Surrogate-model predictions

Formula, Theory, Remark, Separation work [J/m2]
cubic YPt3(111) on rhombohedral boron subphosphide (0001), ML-r2SCAN+rVV10, this method failed a lab check: work of separation, 4